Estimates only: a machine-learned model predicted what each named method would give, and no value below is a calculation or measurement. Some random noise has been added.

For a pair of adjacent defects in monolayer WSe2 comprising N occupying one Se site and Sb at a site normally held by W, the binding energy (drop in energy from two distant neutral defects to one neutral pair) expected from ML-HSE06 is 1.1 eV.
For a system consisting of the nearest-neighbour configuration of Mn substituting for La and one Mn atom in an interstitial position in La2O3 (remark: all defects neutral), the ML-HSE06 defect-defect binding energy is 3.3 eV.
For reference, the ML-HSE06 neutral complex binding energy for the nearest-neighbour pair of an added Mo atom on top of the layer and S occupying one Mo site in monolayer MoTe2 is 2.9 eV.
The ML-HSE06 data give the pairing energy (isolated neutral defects minus neutral pair, positive if bound) for ZrSiO4 containing Li on the Si sublattice and substitutional Li on the Si site as nearest neighbours as -0.3 eV.
The ML-HSE06 functional places the defect-defect binding energy for Te occupying one O site as a nearest neighbour of Ga substituting for Ti in rutile TiO2 (remark: all defects neutral) at 1.2 eV.
We consider one Cu atom in place of a host Hf atom directly beside the P-on-O substitution in monoclinic HfO2, for which the ML-HSE06 binding energy (neutral pair relative to its separate neutral parts, positive if bound) is 4.4 eV.
The entry for an interstitial Na atom trapped at a single O vacancy in β-Ga2O3 records the ML-HSE06 complex binding energy (sum of the two neutral formation energies minus that of the neutral pair) as 1.7 eV.
For the binding energy (energy released when two neutral defects form a neutral pair) for one Te atom in place of a host O atom and As at a site normally held by O side by side in SnO (P4/nmm), the ML-HSE06 value is 0.0 eV.
Question: For the C interstitial adjacent to the Ti_Sn substitutional defect in litharge-type SnO, what is the neutral-state binding energy in ML-HSE06? Answer: about 1.8 eV.
The pairwise binding energy obtained with ML-HSE06 for an interstitial B atom captured by a vacancy left by a missing Mo atom in bulk 2H-MoS2 (remark: all defects neutral) is about 4.3 eV.
Estimated pair binding strength (energy by which the neutral pair lies below its separate neutral constituents) for the nearest-neighbour pair of one Sb atom in place of a host W atom and the H_Se substitutional defect in bulk 2H-WSe2 (ML-HSE06): 1.5 eV.
Within the ML-HSE06 approximation, the neutral-pair binding energy (positive when the pair is more stable than its separate neutral parts) for the nearest-neighbour pair of the S_i defect and the Ti_i defect in wurtzite GaN takes the value 2.9 eV.
We consider C at a site normally held by S adjacent to an interstitial Nb atom in bulk 2H-MoS2, for which the ML-HSE06 association energy (energy released on pairing, with all species neutral) is 3.5 eV.
In this work, the pairing energy (isolated neutral defects minus neutral pair, positive if bound) for the H_O substitutional defect paired with Zr on the Hf sublattice at nearest-neighbour distance in monoclinic HfO2 at the ML-HSE06 level is 0.0 eV.
The binding energy (energy released when two neutral defects form a neutral pair) obtained with ML-HSE06 for a complex of H occupying one O site and an interstitial Pt atom at nearest-neighbour separation in rutile SnO2 is 3.32 eV.
The ML-HSE06 functional places the pairwise binding energy for the nearest-neighbour pair of the Sc interstitial and interstitial S in WS2 (P63/mmc) (remark: all defects neutral) at about 1.52 eV.
